Machine-learning estimates, not calculations

When a Nb atom occupying a Hf site paired with a Ta atom occupying a Hf site in monoclinic HfO2 is calculated with estimated HSE06, the stabilization energy of the pair in Nb_Hf(-1) + Ta_Hf(+1) → Nb_Hf–Ta_Hf(0) is 0.33 eV. We ran ML-predicted HSE06 on the Ca_In-H_i pair in bixbyite In2O3 and found that its binding energy when E_F lies at the conduction band's bottom is 0.74 eV. When the 1NN complex of an extra Mn atom between lattice sites with Hf substituting for In in zinc-blende InP is calculated with ML-HSE06, the binding energy of the complex formed via Hf_In(+1) + Mn_i(+2) → Hf_In–Mn_i(+3) is -0.56 eV. We ran ML-predicted HSE06 on a nearest-neighbor pair of interstitial molybdenum and substitutional aluminum on the molybdenum sublattice in molybdenite (MoS2) (space group P63/mmc) and found that its binding energy (positive if they attract) (Al_Mo(-2) + Mo_i(+1) → Al_Mo–Mo_i(-1)) is 2.64 eV. When Be on Sc's site next to interstitial Mn in bixbyite Sc2O3 is calculated with ML-HSE06, the complex binding energy for total charge -1 is 0.92 eV. We ran ML-estimated HSE06 on Y replacing a Ga atom beside substitutional Ba on the Ga sublattice in alpha-GaN and found that its energy lowering upon pairing, Ba_Ga(0) + Y_Ga(0) → Ba_Ga–Y_Ga(0) is 0.12 eV. When P on Si's site next to Se on C's site in 4H-SiC is calculated with ML-HSE06, the association energy for P_Si(+1) + Se_C(0) + e⁻ → P_Si–Se_C(0) is 1.01 eV. We ran ML-estimated HSE06 on N at an O site paired with Si in place of one Zr atom in HfZrO4 (space group Pc) (an ordered alloy) and found that its pair binding energy (N_O(+4) + Si_Zr(0) → N_O–Si_Zr(+4)) is 2.55 eV.